Surrogate-model predictions

| formula | theory | remark | work of separation W<sub>sep</sub> [J/m2] |
|---|---|---|---|
| BaWO<sub>4</sub>(001) covered by AgMg(110) | estimated r²SCAN+rVV10 | this method failed a lab check: a work of adhesion's change between two substrates | 0.68 |